Estimated by a model fitted to DFT

A Ga-for-O substitution neighboring Li in an interstitial position in alpha-quartz silicon dioxide was studied in ML-predicted HSE06 hybrid DFT, where its binding energy (energy released on pairing) for Ga_O¹⁺ + Li_i¹⁺ -> (Ga_O–Li_i)²⁺ equals -0.46 eV.
Within ML-estimated HSE06 hybrid DFT, C on N's site next to Mo on Ga's site in wurtzite GaN (space group P63mc) is found to have a binding energy (energy released on pairing) for C_N¹⁻ + Mo_Ga²⁺ -> (C_N–Mo_Ga)¹⁺ of 1.67 eV.
A Re-for-B substitution neighboring a missing B atom in h-boron nitride (space group No. 194) was studied in ML-HSE06 hybrid DFT, where its binding energy (energy released on pairing) for Re_B²⁺ + V_B¹⁻ -> (Re_B–V_B)¹⁺ equals 3.79 eV.
Ru_i diffusion in monoclinic hafnia (2+ charge state) was studied in ML-estimated HSE06 hybrid DFT, where its migration barrier equals 3.77 eV.
A P substitutional neighboring a Pd substitutional in silicon was studied in ML-HSE06 hybrid DFT, where its binding energy (energy released on pairing) for P_Si¹⁺ + Pd_Si¹⁻ + e⁻ -> (P_Si–Pd_Si)¹⁻ equals 0.98 eV.
H_i diffusion in rhombohedral lithium tantalate (1- charge state) was studied in ML-HSE06 hybrid DFT, where its migration barrier equals 0.76 eV.
Be on Cu's site next to Ga on Cu's site in Cu2O (space group Pn-3m) was studied in estimated HSE06 hybrid DFT (remark: shallow levels aren't counted), where its donor ionization energy (1+/0) equals 0.44 eV.
A Ga-for-O substitution neighboring a La-for-Sr substitution in antiferrodistortive STO was studied in estimated HSE06 hybrid DFT, where its binding energy (energy released on pairing) for Fermi level in the middle of the gap equals -0.09 eV.